Calculated results with some random noise added

Compound; Symmetry; System; Theory; Remark; Result
monoclinic HfO2; -; nearest-neighbour pair of the Ti_Hf substitutional defect and an empty Hf lattice site; approximate HSE06; "the host may rearrange around Ti_Hf–v_Hf(0); Ti_Hf–v_Hf can rearrange into a lower defect; the host may rearrange around v_Hf(0)"; binding energy (positive if they attract) (between neutral defects) -0.07 eV
α-quartz SiO2; P3221; O atom at an interstitial site beside P replacing a Si atom; approximate HSE06; -; binding energy of the -1 complex 2.62 eV
wurtzite GaN; P63mc; Fe on Ga's site next to interstitial N; approximate HSE06; -; binding energy for E_F pinned at mid-gap 0.28 eV
HfZrO4; Pc; Y on the Hf sublattice and W on the Hf sublattice side by side, an ordered alloy; approximate HSE06; -; binding energy (positive if they attract) (W_Hf(+1) + Y_Hf(-1) → W_Hf–Y_Hf(0)) 0.41 eV
bulk hexagonal BN; -; vacant B site beside Al in place of one B atom; approximate HSE06; "Al_B–v_B(0) has rearranged away from the named sites; v_B can rearrange into a lower defect"; stabilization energy of the pair in Al_B(0) + v_B(0) → Al_B–v_B(0) 2.72 eV
α-Al2O3; -; substitutional Zn on the Al sublattice next to a Cu atom at an interstitial site; approximate HSE06; "Zn_Al–Cu_i(+2) can rearrange into a lower defect; Zn_Al–Cu_i can rearrange into a lower defect"; complex binding energy for total charge +2 1.15 eV
4H-SiC; -; C on Si's site next to Cl on C's site; approximate HSE06; C_Si–Cl_C can rearrange into a lower defect; neutral complex dissociation energy 2.49 eV